README: all listed values are machine-learned estimates of what the stated method would give and should not be cited as calculations or measurements. Some random noise has been added.

Using surrogate r2SCAN, we find that the segregation energy for one Na atom in an interstitial position at an interface site in the ScAs/Si(001) stack (remark: an idealized interface) is -1.3 eV.
Entry for an extra S atom between lattice sites located at the Si(001)/HfSn boundary (remark: an idealized interface): surrogate r2SCAN interfacial segregation energy = about -2.2 eV.
For C at an interstitial site at the interface that Si(110) forms with Zr5Ge3 (remark: an idealized interface), we find the surrogate r2SCAN interface segregation energy (lowest-energy interface site minus semiconductor bulk site) to be about -2.8 eV.
In surrogate r2SCAN, the best-site segregation energy (interface minus semiconductor interior) associated with a single Cl interstitial at the Ge(110) face beneath a layer of Mo3Si (remark: an idealized interface) is about -3.2 eV.
The segregation energy (best interface site versus semiconductor bulk, negative values favour pile-up) for the Co interstitial placed at the amorphous Al2Hf2O7-on-Si(001) interface (remark: an idealized interface; a learned potential made the glass), according to surrogate r2SCAN, is -0.1 eV.
Surrogate r2SCAN segregation energy per atom (most stable interface position minus a position inside the semiconductor) for an extra vanadium atom between lattice sites located at the Si(111)/Bi boundary (remark: an idealized interface): -0.15 eV.
Note that the surrogate r2SCAN segregation energy per dopant atom for substitutional As at the interface between NiSi2 and Si(110) (remark: an idealized interface) is -0.4 eV.
The surrogate r2SCAN value of the segregation energy per dopant atom for one W atom in an interstitial position at the interface of Si(001) with an overlayer of ErAs (rock salt) (remark: an idealized interface) is -1.80 eV.
The segregation energy that surrogate r2SCAN assigns to an interstitial Cr atom at the Nb3Ge/Si(111) interface (remark: an idealized interface) is -2.4 eV.
Going by surrogate r2SCAN, the dopant segregation energy (positive if the dopant prefers the semiconductor interior to every interface site) for an interstitial Au atom at the Si(110) face beneath a layer of HfGe (remark: an idealized interface) should be -2.4 eV.
With surrogate r2SCAN, the segregation energy (dopant energy at the best interface site minus that inside the semiconductor) for the Zn-on-Ge substitution placed at the Al-on-Ge(001) interface (remark: an idealized interface) is -0.8 eV.
